Approximate values from a learned model for known or invented materials (not first-principles results):

Task: estimate the ML-r²SCAN result for BaRh2SnZn (I-4m2).
Answer: imaginary part of the interband dielectric function at 0.75 eV 38.9

Q: What does ML-r²SCAN give for Ga21La16N3Ni32Zn8 (Imm2)?
A: The imaginary part of the interband dielectric function at 0.75 eV is 52.

Q: What does ML-r²SCAN give for Y2Sc2Ge2N (Pmm2)?
A: The imaginary part of the interband dielectric function at 0.75 eV is 16.9.

Q: What does ML-r²SCAN give for SrBe2 (I41/amd)?
A: The imaginary part of the interband dielectric function at 0.75 eV is 38.7.

Task: estimate the ML-r²SCAN result for NbNiPd (Pmmn).
Answer: imaginary part of the interband dielectric function at 0.75 eV 34.0

Q: What does ML-r²SCAN give for AlAu6Ca2Si (P-43m)?
A: The imaginary part of the interband dielectric function at 0.75 eV is 56.

Q: What does ML-r²SCAN give for Ca2YSi3 (P4/mmm)?
A: The imaginary part of the interband dielectric function at 0.75 eV is 23.9.

Task: estimate the ML-r²SCAN result for Cr2Ni3Rh2 (R3m).
Answer: imaginary part of the interband dielectric function at 0.75 eV 85

Task: estimate the ML-r²SCAN result for YScCu2As4 (P4mm).
Answer: imaginary part of the interband dielectric function at 0.75 eV 19.3

Q: What does ML-r²SCAN give for AgNbPt6 (P4/mmm)?
A: The imaginary part of the interband dielectric function at 0.75 eV is 42.1.

Q: What does ML-r²SCAN give for CoCuGePt (P213)?
A: The imaginary part of the interband dielectric function at 0.75 eV is 50.3.

Task: estimate the ML-r²SCAN result for Y4S3 (C2/m).
Answer: imaginary part of the interband dielectric function at 0.75 eV 42.1

Q: What does ML-r²SCAN give for AuNi4Y (F-43m)?
A: The imaginary part of the interband dielectric function at 0.75 eV is 57.

Task: estimate the ML-r²SCAN result for AgBa3PdSi2 (Pmmm).
Answer: imaginary part of the interband dielectric function at 0.75 eV 16.7

Task: estimate the ML-r2SCAN+rVV10 result for SrLaTe2 (P63/mmc).
Answer: imaginary part of the interband dielectric function at 0.75 eV 5.6

Task: estimate the ML-r²SCAN result for Sr6Zr9V9As4 (P4/m).
Answer: imaginary part of the interband dielectric function at 0.75 eV 33.8

Q: What does ML-r²SCAN give for AgGaHf3InLa2 (P-3m1)?
A: The imaginary part of the interband dielectric function at 0.75 eV is 46.2.

Task: estimate the ML-r²SCAN result for Ti3TaN2 (Cmcm).
Answer: imaginary part of the interband dielectric function at 0.75 eV 26.4

Task: estimate the ML-r²SCAN result for Ir2LaTaTi (I-4m2).
Answer: imaginary part of the interband dielectric function at 0.75 eV 32.7

Task: estimate the ML-r²SCAN result for Ni3Rh2 (I4/mmm).
Answer: imaginary part of the interband dielectric function at 0.75 eV 65

Task: estimate the ML-r²SCAN result for CrTe (Fm-3m).
Answer: imaginary part of the interband dielectric function at 0.75 eV 15.4

Task: estimate the ML-r²SCAN result for Ti2CrRh9 (P4/mmm).
Answer: imaginary part of the interband dielectric function at 0.75 eV 73

Q: What does ML-r²SCAN give for Ba2GaRh (Amm2)?
A: The imaginary part of the interband dielectric function at 0.75 eV is 29.0.

Task: estimate the ML-r²SCAN result for Co7Cu14Sb9V (P-4m2).
Answer: imaginary part of the interband dielectric function at 0.75 eV 35.7

Task: estimate the ML-r²SCAN result for Al9Au6La3MnRu5Sn3 (P4/nmm).
Answer: imaginary part of the interband dielectric function at 0.75 eV 37.8

Q: What does ML-r²SCAN give for Ga4Ge3RhTi2 (P-4m2)?
A: The imaginary part of the interband dielectric function at 0.75 eV is 44.5.

Q: What does ML-r²SCAN give for MgPtCuAu (Pmmm)?
A: The imaginary part of the interband dielectric function at 0.75 eV is 38.7.

Task: estimate the ML-r2SCAN+rVV10 result for SrLa2SnN (P42/m).
Answer: imaginary part of the interband dielectric function at 0.75 eV 10.2

Q: What does ML-r²SCAN give for La5Pd15Sn6Zn4 (Amm2)?
A: The imaginary part of the interband dielectric function at 0.75 eV is 50.9.

Task: estimate the ML-r²SCAN result for Rh3Pt2Ga8 (P2/m).
Answer: imaginary part of the interband dielectric function at 0.75 eV 38.0

Q: What does ML-r²SCAN give for AuIn2La3MgPt2 (Amm2)?
A: The imaginary part of the interband dielectric function at 0.75 eV is 36.5.

Task: estimate the ML-r²SCAN result for B3Ge8Pd17Pt10Sr3 (P-6m2).
Answer: imaginary part of the interband dielectric function at 0.75 eV 46.7